Crystal, Space group, Theory, Result
AsCoIr, Pnma, ML-DFT-r2SCAN, spectral width of the indefinite-permittivity range 0.00 eV
Os₃Si₅Tb₂, P4/mnc, ML-DFT-r2SCAN, dip position in the reflection spectrum 551 nm